Output of a DFT surrogate (not simulated directly)

Compound  Symmetry  Case  Theory  Remark  Result
amorphous Ga12Ge81Se7  -  -  ML-r2SCAN+D3  a learned potential made the glass  ΔE_form -0.2 eV/atom
amorphous As62Ga26Sb12  -  -  ML-r2SCAN+D3  a learned potential made the glass  ΔE_form -0.3 eV/atom
amorphous Ga31Si7S62  -  -  ML-HSE06  a learned potential made the glass  predicted bandgap energy with band tails omitted 3.1 eV
Cs2Na4Ni2S5  C2/m  (11-1) surface, from the bulk band edges  ML-r2SCAN+U  -  E_vac − E_VBM 3.4 eV
MgGeAs2(001)/ThOTe(001) junction, coincidence cell 2  -  -  ML-r2SCAN+rVV10 with HSE06 band edges  -  barrier height for holes going from MgGeAs2 to ThOTe 0.2 eV
Pt2Fe  Pnnm  (100) surface plane  ML-r2SCAN  -  E_vac − EF 5.0 eV
Sr2InN  Cmcm  (001) surface plane  ML-r2SCAN  -  E_vac − EF 2.9 eV
SrGeN2  Pna21  -  ML-r2SCAN  -  hole effective mass 1.7 m_e
amorphous Mg88Cr12 oxide  -  -  ML-r2SCAN with HSE06's shift  a learned potential made the glass; this method failed a lab check  predicted band gap energy by the Tauc method 3.7 eV
HgZn2Si8P2  P-1  (010) surface plane  ML-r2SCAN+rVV10  -  E_vac − E_VBM 4.7 eV
Cu with Li in solid solution (400 K)  -  -  ML-r2SCAN  -  intergranular segregation free energy -0.3 eV
amorphous Si0.46Ba0.41P0.13O1.655  -  -  ML-r2SCAN with HSE06's shift  a learned potential made the glass; this method failed a lab check  predicted band gap energy by the Tauc method 6.3 eV